Estimates for ideal, clean interfaces

{"formula": "Ba (110) on a LiTaO₃ (11−20) substrate", "xc": "ML-r2SCAN+rVV10", "remark": "this method failed a lab check: a work of adhesion's change between two substrates", "ideal work of separation [J/m^2]": 1.4}
{"formula": "Pt (100) (Fm-3m)/La₂Si₂O₇ (001) (P2₁/c) interface", "xc": "ML-r2SCAN+rVV10", "remark": "this method failed a lab check: work of separation", "ideal work of separation [J/m^2]": 1.3}
{"formula": "P-3m1 Ta2C(0001) on P-3m1 Mg3Nb6O11(0001)", "xc": "ML-r2SCAN+rVV10", "remark": "this method failed a lab check: work of separation", "ideal work of separation [J/m^2]": 1.6}
{"formula": "La (111) on a CoSi₂ (110) substrate", "xc": "ML-r2SCAN+rVV10", "remark": "this method has passed no lab check, and failed one on pairs that react", "ideal work of separation [J/m^2]": 3.1}